Surrogate-model predictions

Q: What does ML-r2SCAN+rVV10 give for Im3̄m W(111) on P6₃/mmc Cr₂AlC(0001)?
A: The interfacial work of separation is 4.99 J/m^2.

Q: What does ML-r2SCAN+rVV10 give for I4/mmm Ca₄As₂O(101) on P3̄m1 Nd₂O₂Se(0001)?
A: The interfacial work of separation is 0.86 J/m^2.

Task: estimate the ML-r2SCAN+rVV10 result for I4/mmm SrGa₄(101) on R3m KBrO₃(112̄0) (remark: this method failed a lab check: work of separation).
Answer: interfacial work of separation 0.88 J/m^2

Q: What does ML-r2SCAN+rVV10 give for Ca(111)/MgF₂(110) (remark: this method failed a lab check: a work of adhesion's change between two substrates)?
A: The interfacial work of separation is 0.7 J/m^2.